Estimates from a network trained on simulations for known or invented materials (not first-principles results):

Formula, Symmetry, Functional, ρ·λ [×10⁻¹⁶ Ω m²]
ordered Mn2Se2.5S0.5, C2/m, ML-r²SCAN+rVV10, 33.9
CuPd7As2, I4/mmm, ML-r2SCAN, 13.9